Surrogate-model predictions

Task: estimate the ML-predicted HSE06 result for a Li_Al-Zn_Al pair in α-Al2O3 [R-3c, rhombohedral] (remark: shallow levels aren't counted).
Answer: (-/2-) CTL above the VBM 1.65 eV